# Output of a DFT surrogate (not first-principles results)

Ag(111)–GeSe monolayer interface
functional: ML-r2SCAN+rVV10 with HSE06 band edges
remark: this method failed a lab check
electron barrier: 0.84 eV

tetragonal lithium protactinium oxide Li3PaO4 (space group I4/mmm, tetragonal), (100) surface plane
functional: ML-r2SCAN
surface energy: 0.71 J/m2

monoclinic barium gadolinium oxide Ba3Gd4O9 (space group Pm, monoclinic)
functional: ML-r2SCAN
electron effective mass: 0.90 m_e

rhombohedral GeTe(11-20) covered by cubic NbO(100)
functional: ML-r2SCAN+rVV10 with HSE06 band edges
remark: this method failed a lab check
electron barrier: 0.58 eV

Sc5Mg4Al (space group P4/mmm)
functional: ML-r2SCAN
shear modulus: 33.2 GPa

Al0.7Mg0.3O1.35 glass
functional: ML-r2SCAN
remark: a learned potential made the glass
formation energy: -3.04 eV/atom

orthorhombic Sc3Mg intermetallic (space group Immm, orthorhombic)
functional: ML-r2SCAN
shear modulus: 31.7 GPa

cubic K4MoBr6F (space group F-43m, cubic)
functional: ML-r2SCAN+U+rVV10
electron effective mass: 1.98 m_e

monoclinic NaSb3O8 (space group P2_1/c, monoclinic), 300 K
functional: ML-r2SCAN
isotopically pure lattice thermal conductivity: 6.5 W/(m K)

monoclinic Zn2AlO2N (space group Cc, monoclinic)
functional: ML-DD-r2SCANH with spin-orbit coupling
estimated band gap: 4.17 eV

AlZrOxNy glass (Al:Zr = 95:5, O:N = 54:46)
functional: ML-r2SCAN with HSE06's shift
remark: a learned potential made the glass; this method failed a lab check
estimated Tauc gap: 4.13 eV

trigonal titanium oxide TiO2 (space group P3_221, trigonal), H_i
functional: an ML model of the study of a defect (r2SCAN, against HSE06's band edges)
remark: further charges may be stable
defect's formation energy in mid-gap, under the growth that favours it: 0.29 eV

IrSi (space group P63/mmc), (10-10) surface
functional: ML-r2SCAN
work function: 4.87 eV

hexagonal niobium nitride Nb12N13 (space group P6_3/m, hexagonal)
functional: ML-r2SCAN
estimated band gap: 0.00 eV

cubic hafnium gold carbide Hf3AuC (space group Pm-3m, cubic)
functional: ML-r2SCAN
resistivity at 300 K: 30.9 μΩ cm

Tl(0001) on YAlO3(100) (orthorhombic perovskite structure)
functional: ML-r2SCAN+rVV10 with HSE06 band edges
electron barrier: 2.99 eV